Predictions of a model fitted to DFT for possibly hypothetical materials.

ML-HSE run on thallium scandium oxide Tl7Sc9O24 (space group P-1, no. 2) finished: estimated bandgap energy = 2.51 eV
ML-r²SCAN run on cobalt manganese nitride Co2MnN3 (space group Cc, no. 9) (remark: without LO-TO splitting) finished: ω_max(Γ) = 680 1/cm